Surrogate-model predictions

Calculations on Si-terminated CoSi (111) (FeSi type) with an Os (0001) overlayer with surrogate r2SCAN+rVV10 (remark: this method has passed no lab check, and failed one on pairs that react) yield a work of separation of 4.23 J/m².

Calculations on Li(110) on Y-ended YB2(11−21) (aluminium diboride structure) with surrogate r2SCAN+rVV10 (remark: this method has passed no lab check, and failed one on pairs that react) yield a work of separation of 1.35 J/m².

Calculations on P-62m Pd2Si (0001) deposited on P213 RhSi (111) with surrogate r2SCAN+rVV10 yield a work of separation of 4.06 J/m².

With surrogate r2SCAN+rVV10, we obtain for Pm-3m CuAu3(110) on P6322 Ni3N(0001) a work of separation of 3.18 J/m².

Calculations on Fm-3m Rh (111) deposited on P4/nmm PrOI (001) with surrogate r2SCAN+rVV10 (remark: this method failed a lab check: work of separation) yield a work of separation of 0.62 J/m².

Calculations on B-terminated TaB2 (0001) (aluminium diboride type) with a Ta (110) overlayer with surrogate r2SCAN+rVV10 (remark: this method has passed no lab check, and failed one on pairs that react) yield a work of separation of 6.3 J/m².

With surrogate r2SCAN+rVV10, we obtain for P42/mnm V8N(100) on F-43m GaSb(100) (remark: this method failed a lab check: work of separation) a work of separation of 3.13 J/m².

With surrogate r2SCAN+rVV10, we obtain for R-3m Sb(0001) on P63/mmc Hf(10-11) a work of separation of 1.93 J/m².

With surrogate r2SCAN+rVV10, we obtain for Pmc21 AlGaN2(010) [wurtzite (10-10)] on P42/mnm MgH2(110) a work of separation of 1.65 J/m².

Calculations on P21/m NbSe3 (10-1) deposited on Fm-3m ZrO2 (110) with surrogate r2SCAN+rVV10 (remark: this method failed a lab check: work of separation) yield a work of separation of 0.43 J/m².

Calculations on Im-3m Na(110) on Fm-3m NaF(100) with surrogate r2SCAN+rVV10 (remark: this method failed a lab check: work of separation) yield a work of separation of 0.2 J/m².

Calculations on Cmcm La3TaO7 (001) deposited on I41/amd TiO2 (112) with surrogate r2SCAN+rVV10 yield a work of separation of 0.95 J/m².

Calculations on Pt(111) on GaN(10−10) (wurtzite structure) with surrogate r2SCAN+rVV10 (remark: this method failed its lab check) yield a work of separation of 2.36 J/m².

With surrogate r2SCAN+rVV10, we obtain for Pm-3n V3Si(110) on R-3m RbHoS2(10-11) (remark: this method failed a lab check: work of separation) a work of separation of 1.8 J/m².

With surrogate r2SCAN+rVV10, we obtain for P-6m2 WN (0001) deposited on Fm-3m ThN (100) a work of separation of 4.83 J/m².

With surrogate r2SCAN+rVV10, we obtain for P42/mnm TaO2 (100) deposited on Cmcm Y3Ge4 (001) a work of separation of 1.16 J/m².

With surrogate r2SCAN+rVV10, we obtain for Fm-3m Yb (100) deposited on P4/nmm LaOF (001) (remark: this method failed a lab check: work of separation) a work of separation of 1.18 J/m².

With surrogate r2SCAN+rVV10, we obtain for Im-3m Ta (110) deposited on Pm-3m Fe4N (111) a work of separation of 4.82 J/m².

Calculations on P6322 BaAl2O4 (0001) deposited on R-3c LaAlO3 (0001) with surrogate r2SCAN+rVV10 yield a work of separation of 1.9 J/m².

Calculations on R-3c Ti2O3(11-20) on I41/amd Sn(110) with surrogate r2SCAN+rVV10 yield a work of separation of 0.84 J/m².

Calculations on Cmmm BiTi8O7 (010) deposited on Im-3m Mo (111) with surrogate r2SCAN+rVV10 yield a work of separation of 2.78 J/m².

Calculations on Im-3m Na (110) deposited on P42/mnm MoO2 (001) with surrogate r2SCAN+rVV10 yield a work of separation of 1.27 J/m².

With surrogate r2SCAN+rVV10, we obtain for P6/mmm LaCu2 (0001) deposited on P42/mnm RuO2 (110) a work of separation of 3.92 J/m².

With surrogate r2SCAN+rVV10, we obtain for C2/m Pt3Si (110) deposited on I4/mmm TiAl3 (001) a work of separation of 4.13 J/m².